Machine-learning estimates, not calculations

[surrogate r2SCAN+rVV10] F-43m InP(110) on Pnma LaYO3(001): work of separation = 1.42 J/m²
[surrogate r2SCAN+rVV10] hexagonal Os(0001)/tetragonal FePt(100) interface: work of separation = 4.79 J/m²
[surrogate r2SCAN+rVV10] cubic AlAs(110)/tetragonal Ga2AsP(112) [zincblende (110)] interface: work of separation = 1.98 J/m²
[surrogate r2SCAN+rVV10] cubic NdPt2(110)/orthorhombic CaZrO3(100) interface (remark: this method failed a lab check: work of separation): work of separation = 1.78 J/m²
[surrogate r2SCAN+rVV10] P6/mmm SrAg5(0001) on P-6m2 NbN(10-11): work of separation = 2.36 J/m²
[surrogate r2SCAN+rVV10] cubic MgCu2(100)/cubic MgPd(100) interface: work of separation = 2.99 J/m²
[surrogate r2SCAN+rVV10] cubic LiGa(100)/cubic PtAs2(100) interface (remark: this method failed a lab check: work of separation): work of separation = 1.8 J/m²
[surrogate r2SCAN+rVV10] R32 Ni3Se2(11-20) on P3m1 CuScS2(11-20) (remark: this method failed a lab check: work of separation): work of separation = 1.69 J/m²
[surrogate r2SCAN+rVV10] orthorhombic Sr3GeO(010)/triclinic HfZrO4(001) [baddeleyite (001)] interface: work of separation = 1.64 J/m²
[surrogate r2SCAN+rVV10] Hf(0001) bonded to Zr-terminated SrZrO3(101) (orthorhombic perovskite structure) (remark: this method failed a lab check: a work of adhesion's change between two substrates): work of separation = 2.03 J/m²
[surrogate r2SCAN+rVV10] Cmcm ScGe2(001) on I4/mcm CuAl2(101): work of separation = 1.99 J/m²
[surrogate r2SCAN+rVV10] orthorhombic SrSi6N8(010)/rhombohedral TeO3(01-12) interface: work of separation = 3.91 J/m²